Estimated by a model fitted to DFT

quartz (silicon(IV) oxide) (space group P3221), hydrogen interstitial paired with the silicon vacancy by ML-DFT-HSE06 => association energy (V_{Si}^{0} + H_{i}^{+} → (V_{Si}–H_{i})^{+}, positive means attraction) 1.47 eV
diamond cubic elemental silicon, beryllium interstitial paired with a substitutional silver atom by estimated DFT-HSE06 (remark: shallow levels aren't counted) => ε(−/0) − Ev 0.88 eV
antiferrodistortive strontium titanium trioxide, rhenium at the titanium position paired with calcium at the titanium position by surrogate DFT-HSE06 => association energy (Ca_{Ti}^{0} + Re_{Ti}^{3+} → (Ca_{Ti}–Re_{Ti})^{3+}, positive means attraction) 0.09 eV
zinc-blende cadmium(II) telluride, iron interstitial paired with hafnium at the cadmium position by estimated DFT-HSE06 => association energy (Hf_{Cd}^{0} + Fe_{i}^{0} → (Hf_{Cd}–Fe_{i})^{0}, positive means attraction) 0.32 eV
zinc-blende ZnS (space group F-43m), vacancy-mediated tellurium diffusion on the sulfur sublattice, q=+2 by ML-DFT-r2SCAN => migration barrier 2.09 eV
rutile titanium(IV) oxide, iron at the titanium position paired with boron at the titanium position by ML-predicted DFT-HSE06 => association energy (B_{Ti}^{-} + Fe_{Ti}^{2-} → (B_{Ti}–Fe_{Ti})^{3-}, positive means attraction) 0.09 eV
wurtzite aluminium nitride, tungsten at the aluminum position paired with phosphorus at the aluminum position by ML-DFT-HSE06 (remark: shallow levels aren't counted) => ε(3+/4+) − Ev 1.48 eV
zinc-blende ZnTe, tellurium vacancy paired with yttrium at the zinc position by ML-DFT-HSE06 => association energy (Fermi level at the conduction band minimum, positive means attraction) 0.94 eV
hexagonal La2O3 (space group P-3m1), Al on La's site next to C on O's site by ML-DFT-HSE06 => association energy (Al_{La}^{0} + C_{O}^{4+} → (Al_{La}–C_{O})^{4+}, positive means attraction) 1.84 eV
4H-carborundum (space group P63mc), vacancy-mediated iron diffusion on the carbon sublattice, q=-2 by estimated DFT-HSE06 => migration barrier 4.13 eV
zinc-blende Si0.5Ge0.5 (space group F-43m), silicon vacancy paired with sulfur at the silicon position, ordered alloy structure by surrogate DFT-HSE06 (remark: shallow levels aren't counted) => ε(2−/−) − Ev 0.94 eV
beta-Ga2O3 (space group C2/m), Ti on Ga's site next to interstitial H by ML-estimated DFT-HSE06 => association energy (Ti_{Ga}^{0} + H_{i}^{+} → (Ti_{Ga}–H_{i})^{+}, positive means attraction) 0.02 eV